# ML estimates

## TaV5Mo2 [I4/mmm]
ML-r2SCAN results
plasma frequency: 6.54 eV

## Ti5Co2CuIr [Imm2]
ML-r2SCAN results
plasma frequency: 2.50 eV

## Au2 Ni1 Zr6 [P-62m, #189]
ML-r2SCAN results
plasma frequency: 3.07 eV

## SrIr2B2 [I4/mmm]
ML-r2SCAN results
plasma frequency: 2.78 eV

## LaInBi2 [P4/mmm]
ML-r2SCAN+rVV10 results
plasma frequency: 6.21 eV

## Nb1 Ta5 Te12 [C2/m, #12]
ML-r2SCAN+rVV10 results
plasma frequency: 2.40 eV

## Au2 Nb9 Pd1 Zn3 [P-4m2, #115]
ML-r2SCAN results
plasma frequency: 3.04 eV

## B1 Mo2 Sn2 Sr1 [P4/mmm, #123]
ML-r2SCAN results
plasma frequency: 3.16 eV

## In1 Pd1 Rh4 [Pmmm, #47]
ML-r2SCAN results
plasma frequency: 4.68 eV

## Au1 Ba4 Te2 [Imma, #74]
ML-r2SCAN+rVV10 results
plasma frequency: 1.37 eV

## Nb3 O1 P4 Ti8 [R-3m, #166]
ML-r2SCAN results
plasma frequency: 2.71 eV

## Ge2 Pb1 Pt2 [I4/mmm, #139]
ML-r2SCAN results
plasma frequency: 5.88 eV

## Fe1 In2 Pd5 [Fmmm, #69]
ML-r2SCAN results
plasma frequency: 4.03 eV

## Hf4SnOC2 [P-6m2]
ML-r2SCAN results
plasma frequency: 4.37 eV

## Co6 Mn6 Y1 [Immm, #71]
ML-r2SCAN results
plasma frequency: 2.48 eV

## Co2 Ni3 Te1 [P63/m, #176]
ML-r2SCAN results
plasma frequency: 3.36 eV

## Al7 Ba3 Ni4 [C2/m, #12]
ML-r2SCAN results
plasma frequency: 2.97 eV

## As4 Cu1 Ir1 Sr2 [Amm2, #38]
ML-r2SCAN results
plasma frequency: 4.15 eV

## Mn2 Nb1 Ti2 [Cmcm, #63]
ML-r2SCAN results
plasma frequency: 4.07 eV

## Cu4 Hf1 Zn8 [I4/mmm, #139]
ML-r2SCAN results
plasma frequency: 4.82 eV

## Ag9 Au2 La3 [Immm, #71]
ML-r2SCAN results
plasma frequency: 3.55 eV

## B1 Pt4 Sr1 [P6/mmm, #191]
ML-r2SCAN results
plasma frequency: 4.23 eV

## As6 Fe11 Mn3 Te6 [Pm, #6]
ML-r2SCAN results
plasma frequency: 1.19 eV

## Ag2 Mo1 Pd5 [I4/mmm, #139]
ML-r2SCAN results
plasma frequency: 3.43 eV

## LaPd8As2 [C2/m]
ML-r2SCAN results
plasma frequency: 3.35 eV

## SrPt3Si [C2/m]
ML-r2SCAN results
plasma frequency: 3.61 eV

## Zr4MnRu3 [P4/mmm]
ML-r2SCAN results
plasma frequency: 3.79 eV

## Ge4 Ir1 La2 Pt3 [P4mm, #99]
ML-r2SCAN results
plasma frequency: 4.20 eV

## Sb1 Zr1 [R-3, #148]
ML-r2SCAN results
plasma frequency: 2.70 eV

## La4CuSe3 [P2/c]
ML-r2SCAN+rVV10 results
plasma frequency: 1.93 eV

## CuNi6Pt2 [C2/m]
ML-r2SCAN results
plasma frequency: 5.02 eV

## Au3 Cu4 Sb1 [P2/m, #10]
ML-r2SCAN results
plasma frequency: 6.27 eV